Machine-learning estimates, not calculations

formula & method & remark & ideal work of separation [J m⁻²] \\
\hline
orthorhombic Pd$_{2}$B(110)/cubic V$_{3}$Sb(111) interface & surrogate r2SCAN+rVV10 & - & 3.42 \\
cubic Co$_{2}$MnSi(110)/half-Heusler LiZnN(110) interface & surrogate r2SCAN+rVV10 & this method failed a lab check: work of separation & 2.03 \\
Nb(110) on ZnGa2O4(001) (spinel structure) & surrogate r2SCAN+rVV10 & this method failed a lab check: a work of adhesion's change between two substrates & 1.88 \\
cubic TiRu(111)/cubic Si(110) interface & surrogate r2SCAN+rVV10 & this method failed a lab check: work of separation & 4.47 \\